Surrogate-model predictions

zincblende ZnSe [F4̄3m], Nb_Zn–Liᵢ pair; ML-predicted hybrid DFT (HSE06); binding energy ((Nb_Zn-Liᵢ)²⁺ formed from Nb_Zn¹⁺ + Liᵢ¹⁺, positive if bound): -0.29 eV
anatase (TiO₂), Al_Ti–Te_O pair; estimated hybrid DFT (HSE06); binding energy ((Al_Ti-Te_O)⁷⁺ formed from Al_Ti¹⁻ + Te_O⁸⁺, positive if bound): 1.72 eV
bixbyite Y₂O₃, Mo_Y–Clᵢ pair; estimated hybrid DFT (HSE06); binding energy ((Mo_Y-Clᵢ)²⁻ formed from Mo_Y¹⁻ + Clᵢ¹⁻, positive if bound): 0.44 eV
romarchite (SnO), Al_Sn–Sc_Sn pair; ML-predicted hybrid DFT (HSE06); binding energy (Fermi energy at the valence band edge, positive if bound): -0.09 eV
wurtzite AlN [P63mc], vacancy of Al next to interstitial Li; surrogate hybrid DFT (HSE06) (remark: shallow levels aren't counted); trap level Et − Ev (1−/2−): 2.16 eV
wurtzite GaN, v_Ga–Cuᵢ pair; surrogate hybrid DFT (HSE06) (remark: shallow levels aren't counted); trap level Et − Ev (1−/2−): 2.17 eV
cubic ZnTe, Ta_Zn–Clᵢ pair; ML-predicted hybrid DFT (HSE06) (remark: shallow levels aren't counted); trap level Et − Ev (0/1−): 2.01 eV
diamond cubic Si [Fd3̄m], K_Si–Coᵢ pair; surrogate hybrid DFT (HSE06) (remark: shallow levels aren't counted); trap depth Ec − Et (2+/1+): 1.05 eV
zincblende CdTe [F4̄3m], diffusion of interstitial W, 1+ charge state; ML-predicted DFT (r2SCAN); migration barrier: 0.81 eV
zircon (ZrSiO₄), Be_Zr–Niᵢ pair; ML-predicted hybrid DFT (HSE06); binding energy ((Be_Zr-Niᵢ)²⁺ formed from Be_Zr⁰ + Niᵢ²⁺, positive if bound): 2.84 eV
tetragonal SrTiO₃ [I4/mcm], Ga_Sr–Ni_Sr pair; ML-predicted hybrid DFT (HSE06) (remark: shallow levels aren't counted); trap level Et − Ev (1+/0): 2.67 eV
ZrN [Fm-3m], S migration by the vacancy mechanism, rock-salt, on Zr's site, paired with a vacancy of Zr; ML-predicted DFT (r2SCAN); migration barrier: 4.18 eV
hexagonal La2O3 [P-3m1], Fe on La's site next to Mo on La's site; estimated hybrid DFT (HSE06); binding energy ((Fe_La-Mo_La)³⁻ formed from Fe_La¹⁻ + Mo_La²⁻, positive if bound): 0.39 eV
zincblende InP [F4̄3m], Ge_In–N_P pair; estimated hybrid DFT (HSE06); binding energy (neutral defects, positive if bound): -0.09 eV
argutite (GeO₂), P_O–Zn_Ge pair; ML-hybrid DFT (HSE06) (remark: shallow levels aren't counted); trap depth Ec − Et (1+/1−): 1.44 eV
InGaZnO4 [P2/m], defect pair of a B-for-Zn substitution and a Ba-for-Zn substitution, an ordered alloy; ML-predicted hybrid DFT (HSE06); binding energy ((B_Zn-Ba_Zn)¹⁺ formed from B_Zn¹⁺ + Ba_Zn⁰, positive if bound): 0.54 eV
orthorhombic NiSi [Pnma], migration of the Br_Ni–v_Ni pair; ML-estimated DFT (r2SCAN); migration barrier: 2.37 eV
baddeleyite-type HfO₂, C_Hf–Ca_Hf pair; estimated hybrid DFT (HSE06); binding energy ((C_Hf-Ca_Hf)⁰ formed from C_Hf⁰ + Ca_Hf⁰, positive if bound): 1.67 eV
YF3 [Pnma], Pd migration by the interstitial mechanism, orthorhombic, charge +2; ML-estimated DFT (r2SCAN); migration barrier: 1.85 eV
3C-SiC [F-43m], Al on Si's site next to Sn on C's site; ML-predicted hybrid DFT (HSE06) (remark: shallow levels aren't counted); trap level Et − Ev (2+/1+): 0.09 eV
ordered zincblende In₀.₅Ga₀.₅As [P4̄m2], diffusion of interstitial Mn, neutral charge state; ML-predicted DFT (r2SCAN); migration barrier: 0.3 eV
β-Ga2O3 [C2/m], N on O's site next to interstitial F; surrogate hybrid DFT (HSE06); binding energy ((N_O-Fᵢ)²⁻ formed from N_O¹⁻ + Fᵢ¹⁻, positive if bound): -0.31 eV
α-quartz SiO₂, F_O–Cuᵢ pair; ML-hybrid DFT (HSE06); binding energy ((F_O-Cuᵢ)⁰ formed from F_O¹⁻ + Cuᵢ¹⁺, positive if bound): 2.59 eV
rhombohedral perovskite LaAlO₃, Be_La–Cd_La pair; ML-estimated hybrid DFT (HSE06) (remark: shallow levels aren't counted); trap level Et − Ev (2−/4−): 5.27 eV